ML-r2SCAN+U predicts that Sr3Sb2O6 in P-1 has a G-modulus of 23.9 GPa.
ML-r2SCAN+rVV10 with HSE06 band edges gives C on S's site in MgCd2Se2S in Cmc21 (remark: further charges may be stable) a (0/−1) charge transition level above the VBM of 1.30 eV.